Estimated by a model fitted to DFT

R-3c PrAlO3(01-12) deposited on F-43m GaP(110)
functional: surrogate r²SCAN+rVV10
work of separation: 1.1 J/m²

F-43m GaP(110) on P-3m1 CaI2(0001)
functional: surrogate r²SCAN+rVV10
work of separation: 0.2 J/m²

Cmcm BaPd(111) deposited on P-6m2 WC(11-20)
functional: surrogate r²SCAN+rVV10
work of separation: 2.6 J/m²

Fd-3m YIr2(100) deposited on Im-3 IrAs3(100)
functional: surrogate r²SCAN+rVV10
remark: this method failed a lab check: work of separation
work of separation: 2.9 J/m²

P6_3/mmc Mo2GaC(0001) deposited on Cmcm CaSO4(001)
functional: surrogate r²SCAN+rVV10
remark: this method failed a lab check: work of separation
work of separation: 0.8 J/m²

Cmcm YGe(010) deposited on R-3m RbTbSe2(10-11)
functional: surrogate r²SCAN+rVV10
remark: this method failed a lab check: work of separation
work of separation: 0.7 J/m²

P63/mmc Tc(10-11) on P-3m1 Ti2O(10-10)
functional: surrogate r²SCAN+rVV10
work of separation: 5.9 J/m²

Fm-3m YP(100) on P-3m1 HfTe2(0001)
functional: surrogate r²SCAN+rVV10
work of separation: 0.5 J/m²

I4/mmm In(101) deposited on I4/mcm Nb5Si3(101)
functional: surrogate r²SCAN+rVV10
work of separation: 2.5 J/m²

Cmcm Y3Ge4(001) on I4/mcm Nb5Si3(100)
functional: surrogate r²SCAN+rVV10
work of separation: 2.7 J/m²

Fm-3m AcH2(111) deposited on Fddd Sc2S3(001)
functional: surrogate r²SCAN+rVV10
remark: this method failed a lab check: work of separation
work of separation: 1.1 J/m²

Fm-3m TbTe(100) deposited on Pm-3m TbHg(100)
functional: surrogate r²SCAN+rVV10
work of separation: 1.5 J/m²

Fm-3m PtIn2(110) deposited on C2/m Sc2Si2O7(010)
functional: surrogate r²SCAN+rVV10
remark: this method failed a lab check: work of separation
work of separation: 0.9 J/m²

Cmcm CaTi2O4(010) on Pna21 ZnCl2(110)
functional: surrogate r²SCAN+rVV10
remark: this method failed a lab check: work of separation
work of separation: 1.4 J/m²

Pnnm FeP2(101) deposited on Fd-3m MgIn2S4(100)
functional: surrogate r²SCAN+rVV10
work of separation: 0.9 J/m²

Fddd RuGa2(001) on F-43m AgI(111)A
functional: surrogate r²SCAN+rVV10
work of separation: 0.9 J/m²